# Neural-network predictions for possibly hypothetical materials

compound; symmetry; system; functional; remark; result
bismuth scandium oxide; R3m; O_Bi; ML-hybrid DFT (HSE06); further charges may be stable; acceptor ionization energy (0/−1) 1.36 eV
CaPb on top of HfO2, interfacial oxygen 7 nm⁻²; -; -; ML-DFT (r2SCAN); a learned potential made the glass; unrelaxed W_sep 3.29 J m-2
Cd5Ca3Sn6Fe2O24; Pm; -; ML-hybrid DFT (HSE06); -; predicted bandgap 1.12 eV
Ba4HfTi3O12; Cmmm; -; ML-DFT (r2SCAN); -; effective mass of holes 2.30 m_e